Surrogate-model predictions

We ran ML-HSE on Li_Si-Al_Si in alpha-quartz silicon dioxide (remark: shallow levels aren't counted) and found that its (3-/4-) CTL above the VBM is 5.43 eV.